None of the values below was calculated or measured; each is a machine-learned estimate of what the named method would yield. Some random noise has been added.

The ML-predicted r2SCAN+rVV10 number for the relaxed separation work (lower of the values for leaving the impurity on the film or on the substrate) of Ag(111) on LaInO3(010) with 1.1e15 F atoms per square centimetre between them (remark: this method failed a lab check: a work of adhesion's change between two substrates) is 2.3 J/m2.
The ML-predicted r2SCAN+rVV10 data give the work of separation after relaxation for the Cu(111)/NiGe(210) interface with C impurities at 2.0e14 cm⁻² (remark: this method has passed no lab check, and failed one on pairs that react) as 2.39 J/m2.
For the work of separation (relaxed separated slabs minus the joined interface, per unit area, with the impurity on its preferred side) for Cu(111) in contact with NiGe(011) across an interface containing 4.2e14 atoms/cm² of Cl (remark: not checked against measurements), the ML-predicted r2SCAN meta-GGA value is 0.6 J/m2.
Based on ML-predicted r2SCAN meta-GGA, the relaxed work of separation for an overlayer of In(101) on β-gallia-structured Al2O3(100) with 1.07 ML of O at the buried interface (remark: not checked against measurements) is estimated at 0.9 J/m2.
Question: For Au(001) bonded to Li2SiO3(100) with O at a dose of 1.3e15 cm^-2 in between (remark: not checked against measurements), what is the impurity-modified work of separation in ML-predicted r2SCAN meta-GGA? Answer: about 0.26 J/m2.
